hexagonal intermetallic MoTaIr6 in P-6m2, #187
functional: ML-r2SCAN
second-order elastic constant C44: 173.8 GPa